Estimates, from a fitted model

# ML-estimated Debye temperature θ_D [K]; ML-estimated formation energy [eV/atom]
La3Ni1.4Pt0.6B2N2.9 | 310 -1.2
SrSb1.9P0.1 | 200 -0.71
NdAl5Rh | 450 -0.66
Cs2ZnS2 | 160 -1.3
SmRu5 | 310 0.00
Ta0.33Hf0.67 | 150 -0.06
Cs2CuAs | 130 -0.43
Zr2Ni0.72Fe0.28 | 230 -0.32
Re0.7Be0.3 | 420 -0.12
Ge8Rh4Si | 370 -0.40
YPd2Al | 250 -0.9
MgCo2Ge2 | 410 -0.26
CAs2 (space group Fm-3m, No. 225) | 300 0.50
K5PdSb2 (space group R-3m, No. 166) | 170 -0.51
LuCd3P2 | 240 -0.56
Ti0.92Nb0.0994B0.0086Al0.972 | 530 -0.42
LaV6Sn6 | 390 -0.29
LiNi3 | 410 -0.08
Cd2OsPt | 240 -0.02
Pb1.52Bi0.48Pd | 160 -0.27
Al4Ga2Sb3Te5S | 220 -0.51
YCu2Pb | 240 -0.36
Eu0.8Sr0.2 | 120 -0.09
BaCu2PbSe2O2 | 200 -1.2